Predictions of a model fitted to DFT (not calculations):

ML-r²SCAN, from the Fermi surface run on SmPtGe [Pnma] finished: average Drude plasma frequency = 3.84 eV
ML-r²SCAN run on LiBe4SbO7 [P-1] finished: static k value = 8.8
ML-r²SCAN run on Er3Si5/diamond(001) stack finished: areal energy density of the interface = 3.60 J m-2
ML-r²SCAN run on Ca4N2BrF [Pm] finished: effective mass of electrons = 0.47 m₀
ML-r²SCAN+rVV10 run on 1L-MoSe2/1T-TaS2 interface finished: work of adhesion W_adh for rigid separation = 0.34 J m-2
ML-r²SCAN run on orthorhombic Ca2TaN3 (calcium tantalum nitride) [#19] finished: shear modulus μ = 43.1 GPa
an ML model of a learned potential run on a-Al2O3-MgO-Ga2O3 (27.6 mol% MgO and 8.6 mol% Ga2O3, balance Al2O3) finished: ρ = 3.05 g/cm^3
ML-r²SCAN+rVV10 with HSE06 band edges run on film of Ir(001) on orthorhombic perovskite-structured LaInO3(001) finished: Ec − EF at the interface = 1.80 eV
ML-HSE06 run on K3Sr2NpSe6 [C2/m], Sr on K's site (remark: further charges may be stable) finished: acceptor ionization energy (-/0) = 1.97 eV
ML-r²SCAN with HSE06 band edges run on ScF3 [P-3c1], Ir on Sc's site (remark: further charges may be stable) finished: charge-state transition level (0/+) referenced to the VBM = 3.64 eV
ML-r²SCAN run on palladium, Pt at infinite dilution finished: heat of solution with respect to the pure elemental solute = -0.10 eV
an ML model of a dielectric-dependent hybrid+SOC run on β-Al0.75In0.25GaO3/β-Al0.75Ga1.25O3 on β-Al0.75Ga1.25O3(−201) (remark: this method failed a lab check) finished: valence-band edge of β-Al0.75In0.25GaO3 above that of β-Al0.75Ga1.25O3 = 0.23 eV